| crystal | space group | case | functional | remark | result |
|---|---|---|---|---|---|
| trigonal Sr2Ga2S5 | P-3m1 | - | ML-HSE06+D3 | - | static k value 9.9 |
| Zr2TcAl | P4/mmm | (001) surface | ML-RPBE | - | DFT-RPBE adsorption energy E_ads of H -0.58 eV |
| a-Si0.11As0.25Sb0.19S0.45 | - | - | ML-r2SCAN+D3 | a learned potential made the glass | predicted electronic gap not counting tail states 1.73 eV |
| K2Ba2TaV3O12 | R3m | (01-18) surface | ML-PBEsol | - | surface energy per unit area 0.84 J/m2 |
| NiBiO2Cl | Cmcm | - | ML-r2SCAN | - | elastic shear modulus 34.5 GPa |
| orthorhombic LaGaSi | Cmcm | - | ML-r2SCAN | - | bulk modulus K 76 GPa |
| a-Ge0.35As0.11Te0.37Se0.17 | - | - | ML-r2SCAN+rVV10 | a learned potential made the glass | Young's modulus 23.5 GPa |
| trigonal Ge3N4 (germanium(IV) nitride) | P31c | S replacing N | ML-r2SCAN with HSE06 band edges | further charges may be stable | (0/1-) level relative to the valence band maximum 3.06 eV |